Estimated by a model fitted to DFT

| formula | space group | case | method | remark | result |
|---|---|---|---|---|---|
| C-type Y2O3 | - | Mn on Y's site next to N on O's site | ML-estimated HSE06 | shallow levels aren't counted | distance of the +5/+4 level below the conduction band 5.38 eV |
| θ-Al2O3 | - | Be substituting for Al paired with the Al vacancy | surrogate HSE06 | shallow levels aren't counted | transition level below conduction band (+2/+1) 6.49 eV |
| 4H-SiC | P63mc | one Ti atom in place of a host C atom adjacent to Mg at a site normally held by C | ML-estimated HSE06 | shallow levels aren't counted | +3/+2 level below the conduction band minimum 3.12 eV |
| tetragonal SrTiO3 | - | Fe_Ti-Y_Ti complex | ML-HSE06 | shallow levels aren't counted | transition level below conduction band (+1/0) 2.93 eV |
| c-BAs | - | Be replacing a B atom next to interstitial N | ML-HSE06 | shallow levels aren't counted | transition level below conduction band (-1/-2) 0.38 eV |
| wurtzite GaN | P63mc | extra Na atom between lattice sites adjacent to the Sn-on-Ga substitution | ML-estimated HSE06 | shallow levels aren't counted | ε(+2/0) measured down from the conduction band edge 0.12 eV |
| monoclinic Ga2O3 | - | first-neighbour pair formed by W on the Ga sublattice and the Sn_Ga substitutional defect | ML-estimated HSE06 | shallow levels aren't counted | depth of the +3/+2 level below the CBM 2.13 eV |
| zinc-blende cadmium telluride | F-43m, #216 | vanadium interstitial complexed with a F-on-Te substitution | surrogate HSE06 | shallow levels aren't counted | E_c − ε(+/2+) 0.49 eV |
| diamond cubic Si | Fd-3m | Mg on Si's site next to Sb on Si's site | surrogate HSE06 | shallow levels aren't counted | depth of the +1/0 level below the CBM 0.97 eV |
| polar orthorhombic HfO2 | - | Sc on the Hf site next to a Cr_i interstitial | estimated HSE06 | shallow levels aren't counted | charge transition level (+2/+1) below the conduction band minimum 3.7 eV |
| 2H-WSe2 | - | In on W's site next to Lu on W's site | surrogate HSE06 | shallow levels aren't counted | ε(+1/0) measured down from the conduction band edge 1.44 eV |
| alpha-quartz SiO2 | P3221 | nearest-neighbour configuration of a single O vacancy and one K atom in an interstitial position | estimated HSE06 | shallow levels aren't counted | +1/0 level below the conduction band minimum 1.73 eV |
| crystalline InGaZnO4, with Ga and Zn ordered in rows | - | one I atom in place of a host O atom directly beside substitutional Sr on the In site | estimated HSE06 | shallow levels aren't counted | distance of the +3/+2 level below the conduction band 2.8 eV |
| zinc-blende InP | F-43m | boron on the indium site paired with beryllium in place of one indium atom | estimated HSE06 | shallow levels aren't counted | transition level below conduction band (+1/-1) 1.28 eV |
| SiGe, ordered as zinc blende (the real alloy is random) | - | As_Si-Au_Si complex | ML-estimated HSE06 | shallow levels aren't counted | energy of the +1/0 transition below the conduction band bottom 0.98 eV |
| wurtzite AlN | - | Mn on Al's site next to Y on Al's site | estimated HSE06 | shallow levels aren't counted | E_C − ε(+2/+1) 4.94 eV |
| ceria (CeO2) | Fm-3m | V_O vacancy next to a H_i interstitial | estimated HSE06 | shallow levels aren't counted | distance of the +3/+1 level below the conduction band 1.33 eV |
| β-Si3N4 | - | sodium at a silicon site next to a vacancy on the nitrogen site | ML-predicted HSE06 | shallow levels aren't counted | depth of the 0/-2 level below the CBM 3.87 eV |
| MgO | Fm-3m | complex of calcium substituting for magnesium and lanthanum at a magnesium site | ML-predicted HSE06 | shallow levels aren't counted | +1/0 level below the conduction band minimum 0.09 eV |
| cubic C | Fd-3m, no. 227 | substitutional Al paired with the vanadium interstitial | ML-predicted HSE06 | shallow levels aren't counted | transition level below conduction band (+2/+1) 5.17 eV |
| HfZrO4 | Pc | La replacing a Hf atom next to Ti at a Zr site, an ordered alloy | estimated HSE06 | shallow levels aren't counted | -1/-2 transition level relative to the CBM (downward) 1.57 eV |
| zircon-type HfSiO4 | - | Cd on Si's site next to interstitial Co | surrogate HSE06 | shallow levels aren't counted | transition level below conduction band (-2/-3) 0.52 eV |
| quartz-type GeO2 | - | Ti on Ge's site next to interstitial Be | ML-HSE06 | shallow levels aren't counted | CBM-referenced depth of ε(+2/0) 1.06 eV |
| 2H-MoS2 | - | nearest-neighbor pair of Lu at a Mo site and a Hf_Mo substitution | ML-predicted HSE06 | shallow levels aren't counted | distance of the -1/-2 level below the conduction band 0.83 eV |